Surrogate-model predictions

Crystal & Symmetry & Case & Theory & Remark & Result \\
\hline
3C-SiC & F-43m & As on C's site next to a vacancy of C & ML-estimated HSE06 & shallow levels aren't counted & transition level (+3/+1) above E$_v$ 1.12 eV \\
alpha-Al$_2$O$_3$ & - & pair made of Al-site Ta and O-site N & ML-estimated HSE06 & shallow levels aren't counted & transition level (+5/+3) above E$_v$ 0.31 eV \\
diamond cubic Si & Fd-3m & Ag on Si's site next to Sn on Si's site & ML-predicted HSE06 & shallow levels aren't counted & donor level (+1/0) above E$_v$ 0.2 eV \\
HfO$_2$ & Pca2$_1$ & pair made of Hf-site Fe and Hf-site Al & ML-HSE06 & shallow levels aren't counted & acceptor level (0/-1) above E$_v$ 1.29 eV \\
cubic Y$_2$O$_3$ & Ia$\bar{3}$ & pair made of Y-site Mg and Y-site In & ML-estimated HSE06 & shallow levels aren't counted & transition level (-1/-3) above E$_v$ 5.46 eV \\
wurtzite AlN & P63mc & B on Al's site next to interstitial C & ML-HSE06 & shallow levels aren't counted & double donor level (+2/+1) above E$_v$ 2.15 eV \\
cubic In$_2$O$_3$ & - & pair made of K at an interstitial site and In-site Ca & ML-predicted HSE06 & shallow levels aren't counted & donor level (+1/0) above E$_v$ 0.35 eV \\
hexagonal La$_2$O$_3$ & P$\bar{3}$m1 & pair made of an O-site vacancy and O-site S & surrogate HSE06 & shallow levels aren't counted & transition level (+8/+6) above E$_v$ 0.83 eV \\
alpha-quartz SiO$_2$ & P3$_2$21 & pair made of F at an interstitial site and O-site P & estimated HSE06 & shallow levels aren't counted & transition level (+4/+2) above E$_v$ 0.39 eV \\
molybdenite (MoS$_2$) & P6$_3$/mmc & pair made of Ni at an interstitial site and Mo-site Ag & ML-estimated HSE06 & shallow levels aren't counted & double acceptor level (-1/-2) above E$_v$ 0.98 eV \\
anatase TiO2 & I41/amd & Cl on O's site next to La on Ti's site & estimated HSE06 & shallow levels aren't counted & transition level (+6/+2) above E$_v$ 0.86 eV \\